Calculated results with some random noise added

ordered Hf<sub>0.5</sub>Zr<sub>0.5</sub>O<sub>2</sub> (Pc, #7), Ga<sub>Hf</sub>-W<sub>Hf</sub> complex, ordered alloy phase / approximate hybrid DFT (HSE06) (remark: a level of Ga_Hf–W_Hf may be missing) / transition level ε(2-/-) measured down from the CBM: 0.8 eV
wurtzite aluminium nitride (P6<sub>3</sub>mc, #186), O<sub>N</sub>-N<sub>i</sub> complex / approximate hybrid DFT (HSE06) (remark: O_N–N_i(+2) is lower with its parts further apart; the host may rearrange around O_N–N_i(+2); the host may rearrange around O_N–N_i(+1)) / transition level ε(+/2+) measured from the VBM: 0.82 eV
monoclinic ZrO2 (P21/c), Ge on Zr's site next to N on O's site / approximate hybrid DFT (HSE06) / binding energy E<sub>b</sub> for (Ge<sub>Zr</sub>-N<sub>O</sub>)[4+] formed from Ge<sub>Zr</sub>[0] + N<sub>O</sub>[4+] (isolated defects minus complex): 1.74 eV
α-aluminium oxide, La<sub>Al</sub>-Zn<sub>Al</sub> complex / approximate hybrid DFT (HSE06) (remark: La_Al–Zn_Al(+3) may not be converged; the host may rearrange around La_Al–Zn_Al(+2); the host may rearrange around La_Al–Zn_Al(+3)) / transition level ε(2+/3+) measured down from the CBM: 8.49 eV
β-gallia (C2/m, #12), Ge<sub>Ga</sub>-In<sub>Ga</sub> complex / approximate hybrid DFT (HSE06) / binding energy E<sub>b</sub> for (Ge<sub>Ga</sub>-In<sub>Ga</sub>)[+] formed from Ge<sub>Ga</sub>[+] + In<sub>Ga</sub>[0] (isolated defects minus complex): 0.1 eV
wurtzite gallium(III) nitride (P6<sub>3</sub>mc, #186), Fe<sub>Ga</sub>-Li<sub>Ga</sub> complex / approximate hybrid DFT (HSE06) / transition level ε(-/0) measured down from the CBM: 2.44 eV
C (Fd-3m), Mg on C's site next to N on C's site / approximate hybrid DFT (HSE06) / binding energy E<sub>b</sub> for neutral pair from neutral constituents (isolated defects minus complex): 5.02 eV
hexagonal lanthanum(III) oxide, bromine hopping between interstitial positions, charge state -1 / approximate hybrid DFT (HSE06) / E<sub>mig</sub> within the (0 0 1) plane: 1.13 eV
monoclinic hafnium dioxide, W<sub>Hf</sub>-Y<sub>Hf</sub> complex / approximate hybrid DFT (HSE06) / binding energy E<sub>b</sub> for neutral pair from neutral constituents (isolated defects minus complex): 2.68 eV
zinc-blende indium(III) phosphide (F-43m, #216), Se<sub>P</sub>-H<sub>i</sub> complex / approximate hybrid DFT (HSE06) / binding energy E<sub>b</sub> for (Se<sub>P</sub>-H<sub>i</sub>)[2+] formed from Se<sub>P</sub>[+] + H<sub>i</sub>[+] (isolated defects minus complex): -0.1 eV
BAs (F-43m), Hf migration by the vacancy mechanism, zinc-blende, on B's site, paired with a vacancy of B, charge -2 / approximate DFT (r2SCAN) (remark: In r2SCAN the search met a form with two or more host atoms on other elements' sites, 1.5 eV under the path's top; In r2SCAN, at the lowest form, the triplet lies only +0.37 eV from the closed shell before it relaxes, and it has a path only in the smaller cell) / 3D migration barrier: 3.25 eV
fcc elemental silver, vacancy-mediated tantalum diffusion on the silver sublattice / approximate DFT (r2SCAN) (remark: The lowest form has the vacancy as far from the guest as the definition allows, so they may repel, and be kept together only by the definition) / 3D migration barrier: 0.6 eV
bixbyite indium sesquioxide, Al<sub>In</sub>-N<sub>O</sub> complex / approximate hybrid DFT (HSE06) (remark: the host may rearrange around Al_In–N_O(+3)) / transition level ε(2+/3+) measured from the VBM: 1.32 eV
zinc-blende gallium(III) arsenide (F-43m, #216), N<sub>As</sub>-V<sub>As</sub> complex / approximate hybrid DFT (HSE06) (remark: N_As–v_As(-3) can rearrange into a lower defect; N_As–v_As can rearrange into a lower defect; at or just beyond a band edge in HSE06) / transition level ε(3-/-) measured from the VBM: 1.9 eV
alpha-quartz SiO2 (P3221), Ga on Si's site next to Sn on Si's site / approximate hybrid DFT (HSE06) (remark: the host may rearrange around Ga_Si–Sn_Si(+1)) / binding energy E<sub>b</sub> for (Ga<sub>Si</sub>-Sn<sub>Si</sub>)[+] formed from Ga<sub>Si</sub>[+] + Sn<sub>Si</sub>[0] (isolated defects minus complex): 0.17 eV
MoS2 (P63/mmc), Na migration by the interstitial mechanism, bulk 2H, charge +1 / approximate DFT (r2SCAN) (remark: r2SCAN's barrier changed by -0.16 eV from the smaller supercell to the larger, so it may not be converged in the cell's size) / E<sub>mig</sub> within the (0 0 1) plane: 1.54 eV
h-boron nitride, C<sub>B</sub>-N<sub>B</sub> complex / approximate hybrid DFT (HSE06) (remark: some electrons of C_B–N_B(-2) may be the host's own) / transition level ε(2-/-) measured from the VBM: 5.22 eV
4H-carborundum, As<sub>Si</sub>-C<sub>i</sub> complex / approximate hybrid DFT (HSE06) / transition level ε(+/2+) measured from the VBM: 0.76 eV
bixbyite scandium(III) oxide, chlorine hopping between interstitial positions, charge state -1 / approximate DFT (r2SCAN) (remark: In r2SCAN a form with the displaced host atom further from the guest, or the host further rearranged, lies up to 0.6 eV below the lowest compact form) / 3D migration barrier: 1.55 eV
orthorhombic yttrium trifluoride, phosphorus hopping between interstitial positions, charge state -1 / approximate DFT (r2SCAN) / migration barrier E<sub>m</sub> in the [0 1 0] direction: 0.94 eV
cubic Y2O3 (Ia-3), Al on Y's site next to a vacancy of Y / approximate hybrid DFT (HSE06) (remark: the host may rearrange around Al_Y–v_Y(0)) / binding energy E<sub>b</sub> for (Al<sub>Y</sub>-V<sub>Y</sub>)[0] formed from Al<sub>Y</sub>[0] + V<sub>Y</sub>[0] (isolated defects minus complex): 1.04 eV
zinc-blende gallium(III) phosphide, beryllium hopping between interstitial positions, charge state +2 / approximate DFT (r2SCAN) / 3D migration barrier: 0.92 eV
GeO2 (P42/mnm), Sb migration by the interstitial mechanism, rutile, charge +5 / approximate hybrid DFT (HSE06) / migration barrier E<sub>m</sub> in the [0 1 0] direction: 2.68 eV
wurtzite ZnO (P63mc), Al on Zn's site next to Mg on Zn's site / approximate hybrid DFT (HSE06) / binding energy E<sub>b</sub> for E<sub>F</sub> at midgap (isolated defects minus complex): 0.25 eV